Machine-learning estimates, not calculations

cubic MgAg(100)/hexagonal Sr(10-11) interface by surrogate r2SCAN+rVV10 -> ideal work of separation (W_sep) 1.53 J/m2
rhombohedral CuFeO2(01-12)/cubic BaSnO3(100) interface by surrogate r2SCAN+rVV10 -> ideal work of separation (W_sep) 1.84 J/m2
AlB2-type ThNi2(10-10)/tetragonal La2O2Te(102) interface by surrogate r2SCAN+rVV10 (remark: this method failed a lab check: work of separation) -> ideal work of separation (W_sep) 1.23 J/m2
orthorhombic LaScO3(100)/orthorhombic La2TiO5(100) interface by surrogate r2SCAN+rVV10 -> ideal work of separation (W_sep) 1.92 J/m2
SiC(110) (F-43m)/cubic GeTe(100) interface by surrogate r2SCAN+rVV10 -> ideal work of separation (W_sep) 1.56 J/m2
monoclinic Pt3Si(110)/orthorhombic CaAg(010) interface by surrogate r2SCAN+rVV10 -> ideal work of separation (W_sep) 2.71 J/m2
L10 NbIr(101)/hexagonal VB2(10-12) interface by surrogate r2SCAN+rVV10 -> ideal work of separation (W_sep) 4.57 J/m2
body-centered tetragonal In(101)/rhombohedral Ba3Nb2O8(0001) interface by surrogate r2SCAN+rVV10 (remark: this method failed a lab check: work of separation) -> ideal work of separation (W_sep) 0.5 J/m2
C15 LuIr2(110)/hexagonal LiO(11-20) interface by surrogate r2SCAN+rVV10 (remark: this method failed a lab check: work of separation) -> ideal work of separation (W_sep) 3.88 J/m2
Fm-3m LaS(100) on P63/mmc YCuO2(11-20) by surrogate r2SCAN+rVV10 (remark: this method failed a lab check: work of separation) -> ideal work of separation (W_sep) 1.49 J/m2
pyrochlore Bi2Ru2O7(110)/cubic Cs2PbCl6(110) interface by surrogate r2SCAN+rVV10 (remark: this method failed a lab check: work of separation) -> ideal work of separation (W_sep) 0.97 J/m2
rhombohedral Bi(0001)/cubic Yb(100) interface by surrogate r2SCAN+rVV10 -> ideal work of separation (W_sep) 1.27 J/m2
cubic GaAs(111)B/cubic AlAs(111)B interface by surrogate r2SCAN+rVV10 -> ideal work of separation (W_sep) 1.58 J/m2
bcc Mo(110)/orthorhombic V3B4(001) interface by surrogate r2SCAN+rVV10 -> ideal work of separation (W_sep) 5.13 J/m2
cubic MgPd(110)/orthorhombic BaSiN2(010) interface by surrogate r2SCAN+rVV10 (remark: this method failed a lab check: work of separation) -> ideal work of separation (W_sep) 0.73 J/m2
cubic LuPd(110)/monoclinic Ta2O5(100) interface by surrogate r2SCAN+rVV10 (remark: this method failed a lab check: work of separation) -> ideal work of separation (W_sep) 2.01 J/m2
Fm-3m InTe(110) on Fm-3m Au(110) by surrogate r2SCAN+rVV10 -> ideal work of separation (W_sep) 1.38 J/m2
tetragonal MoO2(001)/cubic SrS(100) interface by surrogate r2SCAN+rVV10 (remark: this method failed a lab check: work of separation) -> ideal work of separation (W_sep) 0.88 J/m2
tetragonal CuAl2(110)/tetragonal Mo5Si3(110) interface by surrogate r2SCAN+rVV10 -> ideal work of separation (W_sep) 3.3 J/m2
1T-PdTe2(0001)/tetragonal Hf2Ge(211) interface by surrogate r2SCAN+rVV10 -> ideal work of separation (W_sep) 1.96 J/m2
In(101) on La2SiO5(100) (X1 oxyorthosilicate structure) by surrogate r2SCAN+rVV10 (remark: this method failed a lab check: a work of adhesion's change between two substrates) -> separation work 0.73 J/m2
hexagonal Dy(0001)/monoclinic LaTaO4(001) interface by surrogate r2SCAN+rVV10 (remark: this method failed a lab check: work of separation) -> ideal work of separation (W_sep) 1.64 J/m2
rhombohedral Pt3Te4(0001)/rhombohedral Al2O3(0001) interface by surrogate r2SCAN+rVV10 (remark: this method failed a lab check: work of separation) -> ideal work of separation (W_sep) 0.49 J/m2
hexagonal Ru(10-11)/tetragonal GeO2(100) interface by surrogate r2SCAN+rVV10 (remark: this method failed a lab check: work of separation) -> ideal work of separation (W_sep) 1.49 J/m2